Machine-learning estimates for materials that may not exist

Mn(CH4Se2S)2(SCSe)2 (P-1) / ML-r2SCAN+rVV10 / hole mass 2.9 m_e
CdBeSn2As4 (I-4), aluminum replacing cadmium / ML-r2SCAN+rVV10 with HSE06 band edges (remark: further charges may be stable) / transition level above valence band (+1/0) 0.8 eV
Mo (Im-3m), dilute Rh solute / ML-DFT-r2SCAN / heat of solution from its element 0.6 eV
MgRh2Ga2 (P4/mbm), (110) slab / ML-RPBE / adsorption energy of COOH by RPBE -0.8 eV
Al0.625Ga0.375As0.8125P0.1875/Cd0.9375Zn0.0625Se0.8125Te0.1875 interface on InP(001) / ML-HSE06 + spin-orbit coupling (remark: this method failed a lab check) / electron barrier from the first layer into the second -0.7 eV
Sr2V3O8 (C2/m) / ML-r2SCAN+U+rVV10 / shear modulus 48 GPa
PtSn4 on InGaAs2(110) / ML-r2SCAN with HSE06 band edges (remark: this method failed a lab check) / electron barrier 0.1 eV
amorphous Si35B46H9O10 at 2.879 g/cm³ / ML-r2SCAN+rVV10 (remark: a learned potential made the glass) / Young's modulus 243 GPa
cubic LiGa(111) covered by cubic TiC(100) / ML-r2SCAN+rVV10 (remark: this method failed a lab check) / work of separation 1.4 J/m²
In0.5Ga0.5As0.25P0.75/AlSb interface on AlP0.375Sb0.625(110) / ML-HSE06 + spin-orbit coupling (remark: this method failed a lab check) / hole barrier from the first layer into the second -0.7 eV
Sc2TaC2 (C2/c), (101) slab / ML-RPBE / adsorption energy of O by RPBE -2.9 eV
Cu2CoO3 (Pmmn), (001) slab / ML-DFT-r2SCAN / adsorption energy of H2O by r2SCAN -0.7 eV
amorphous P2O5-Nb2O5-Ta2O5 (molar ratio 64:20:16) / ML-DFT-r2SCAN (remark: a learned potential made the glass) / static dielectric constant 10
dibismuth tetroxide (BiO2) (R3m) / ML-DFT-HSE06 / estimated band gap 0.8 eV
amorphous ZrO2–Y2O3–Al2O3 (90.7 mol% ZrO2, 6 mol% Y2O3, 3.3 mol% Al2O3) / ML-r2SCAN with HSE06's shift (remark: a learned potential made the glass; this method failed a lab check) / estimated Tauc gap 5.1 eV
KBiP2O7 (P21/c) / ML-r2SCAN+rVV10 / estimated band gap 5.0 eV
EuO (Fm-3m) / ML-GW (G0W0 from HSE06) / estimated band gap 0.8 eV
SrSi2O5 (P21/c) / ML-DFT-r2SCAN / static dielectric constant 7
amorphous Si0.76Al0.17Ca0.07O1.12N0.48 / ML-DFT-r2SCAN (remark: a learned potential made the glass) / static dielectric constant 6.6
Pb(111) on LiCl(110) (rock salt structure) / ML-r2SCAN+rVV10 with HSE06 band edges / electron barrier 3.8 eV
Zn7Ni8FeO16 (Cm) / ML-r2SCAN+U / electron effective mass 0.3 m_e
amorphous Ca80La10Ti10 / ML-DFT-r2SCAN (remark: a learned potential made the glass) / density 2.1 g/cm³
SiCO4 (P2/c), carbon-on-silicon antisite, in the growth that favours it most / ML-r2SCAN with HSE06 band edges (remark: further charges may be stable) / formation energy with Fermi level in mid gap 1.8 eV
amorphous Zn52Al4Se10S34 (at.%) / ML-r2SCAN+rVV10 (remark: a learned potential made the glass) / density 4.3 g/cm³
Zn(0001) on NaF(001) (rock salt structure) / ML-r2SCAN+rVV10 (remark: this method failed a lab check) / work of separation 0.3 J/m²
MgPtSn2 (Cmcm), (010) slab / ML-RPBE / adsorption energy of N by RPBE 0.8 eV
half-Heusler LiCdSb / ML-DFT-r2SCAN / electronic permittivity 13
amorphous Fe74B12P14 (at.%) / ML-DFT-r2SCAN (remark: a learned potential made the glass) / formation energy -0.1 eV/atom
GaP0.0625As0.9375/GaSb0.4375P0.5625 interface on GaAs(001) / ML-HSE06 + spin-orbit coupling (remark: this method failed a lab check) / electron barrier from the first layer into the second 0.3 eV
Y0.7Ta0.3O1.54N0.17/4H-SiC / ML-r2SCAN with hybrid band edges (remark: a learned potential made the glass; this method failed a lab check) / electron barrier 0.1 eV
CaZrWO6 (P-31c) / ML-DFT-r2SCAN / shear modulus 52 GPa
Bi(0001)/Nb2C(01−11) (anti-CdI2 type) / ML-r2SCAN+rVV10 (remark: this method failed a lab check) / work of separation 1.5 J/m²